Estimates, from a fitted model

For each compound: ML-estimated energy gap [electron volts]; ML-estimated compression modulus [gigapascals]; ML-estimated optical dielectric constant; ML-estimated Debye characteristic temperature [kelvin]
InSb0.99N0.01 = 0.13, 47.5, 15.4, 200
BSbS4 = 2.38, 18.4, 5.9, 220
RbCoO2 [Cmce] = 1.31, 54, 3.84, 290
SmYO3 = 5.39, 150, 4.05, 450
La0.8Y0.2H3 = 2.08, 68, 8.1, 420
Eu3MoO7 = 2.56, 129, 4.71, 370
Na2Ru4Se4O19 = 1.91, 48.9, 4.34, 340
TiBiSCl2 = 0.96, 34.5, 7.6, 180
NaNb1.8V0.2PSe10 = 1.19, 23.5, 7.2, 180
Fe0.19V1.81O3 = 0.63, 195, 7.3, 590
Li6WN3.99O0.01 = 3.22, 73, 4.61, 530
Al2Zn0.85Ba0.15S4 = 4.06, 47.0, 4.77, 360
Bi0.34Y0.66VO4 = 2.75, 125, 4.61, 390
Mn3Er2(SbS4)4 = 1.28, 39.2, 9.1, 250
EuBiAs2S8 = 1.41, 29.9, 7.9, 200
Rb2ZrI4Cl2 = 2.34, 12.3, 3.74, 120
RbYHgSe3 = 2.44, 30.8, 5.8, 170
K2La2Mn3O10 = 1.57, 135, 5.7, 500
YBi1.8Sb0.2BrO4 = 2.28, 74, 5.5, 280
NaErS1.3O0.7 = 4.17, 63, 4.28, 330
Yb(InS2)3 = 1.35, 67, 7.1, 250
Bi0.16In1.84Te3 = 0.92, 25.1, 10.4, 160
NaSnCrS4 = 1.33, 44.9, 6.5, 270
Ag4S5Au2 = 1.16, 39.6, 9.2, 150